{"compound": "WV3(PO4)6", "space_group": "P1", "method": "ML-r2SCAN+U", "electron effective mass [electron masses]": 9.9}
{"compound": "LaSc0.75Lu0.25O3/KNbO3 on La0.5Y0.5Ga0.5Sc0.5O3(001)", "method": "an ML model of a dielectric-dependent hybrid + spin-orbit coupling", "remark": "this method failed a lab check", "electron barrier from the first layer into the second [eV]": -3.46}